Machine-learning estimates, not calculations

| Formula | Space group | System | Method | Remark | Result |
|---|---|---|---|---|---|
| hexagonal La2O3 | P-3m1 | Ba on La's site next to N on O's site | ML-HSE | - | pair binding energy (energy released on pairing) for Ba$_{\mathrm{La}}$′ + N$_{\mathrm{O}}^{×}$ -> (Ba$_{\mathrm{La}}$–N$_{\mathrm{O}}$)′ 0.01 eV |
| rhombohedral lanthanum aluminate | R$\bar{3}$c, #167 | interstitial Pd (Pd$_{\mathrm{i}}$) diffusion, +2 charge state | estimated r²SCAN | - | migration barrier 1.69 eV |
| sinoite (disilicon dinitride oxide) | - | F substitutional on O complexed with a Fe substitutional on Si (F$_{\mathrm{O}}$–Fe$_{\mathrm{Si}}$) | ML-predicted HSE | - | pair binding energy (energy released on pairing) for neutral pair from neutral constituents 5.02 eV |
| wurtzite aluminum nitride | P6$_{3}$mc, #186 | interstitial Mn (Mn$_{\mathrm{i}}$) diffusion, +2 charge state | estimated HSE | - | migration barrier 2.08 eV |
| diamond cubic Si | Fd-3m | interstitial Cl next to interstitial Cr | ML-HSE | - | pair binding energy (energy released on pairing) for p-type limit, E$_{F}$ = E$_{v}$ 0.14 eV |
| beta-Ga2O3 | C2/m | Ni on Ga's site next to interstitial H | surrogate HSE | - | pair binding energy (energy released on pairing) for Ni$_{\mathrm{Ga}}^{•}$ + H$_{\mathrm{i}}^{•}$ -> (Ni$_{\mathrm{Ga}}$–H$_{\mathrm{i}}$)$^{••}$ -0.27 eV |
| 2H-molybdenum disulfide | - | P substitutional on S complexed with a Sc substitutional on Mo (P$_{\mathrm{S}}$–Sc$_{\mathrm{Mo}}$) | surrogate HSE | - | pair binding energy (energy released on pairing) for p-type limit, E$_{F}$ = E$_{v}$ 0.36 eV |
| 4H-silicon carbide | - | Ti substitutional on Si complexed with an Y substitutional on C (Ti$_{\mathrm{Si}}$–Y$_{\mathrm{C}}$) | ML-HSE | shallow levels aren't counted | trap level E$_{t}$ − E$_{v}$ (+2/+1) 0.72 eV |
| beta-Si3N4 | P63/m | Be on Si's site next to Sn on Si's site | surrogate HSE | shallow levels aren't counted | trap level E$_{t}$ − E$_{v}$ (0/-1) 0.81 eV |
| monoclinic zirconia | - | As substitutional on Zr complexed with a Ga substitutional on Zr (As$_{\mathrm{Zr}}$–Ga$_{\mathrm{Zr}}$) | surrogate HSE | - | pair binding energy (energy released on pairing) for As$_{\mathrm{Zr}}$′′′ + Ga$_{\mathrm{Zr}}$′ -> (As$_{\mathrm{Zr}}$–Ga$_{\mathrm{Zr}}$)′′′′ -0.08 eV |
| HfO$_{2}$ (hafnium oxide) | Pca2$_{1}$, #29 | O-on-Hf antisite defect complexed with an Y substitutional on Hf (O$_{\mathrm{Hf}}$–Y$_{\mathrm{Hf}}$) | surrogate HSE | - | pair binding energy (energy released on pairing) for O$_{\mathrm{Hf}}^{••}$ + Y$_{\mathrm{Hf}}$′ -> (O$_{\mathrm{Hf}}$–Y$_{\mathrm{Hf}}$)$^{•}$ 0.93 eV |
| bixbyite yttrium oxide | Ia$\bar{3}$, #206 | migration of the Sr$_{\mathrm{Y}}$–V$_{\mathrm{Y}}$ pair, -4 charge state | estimated HSE | - | migration barrier 2.58 eV |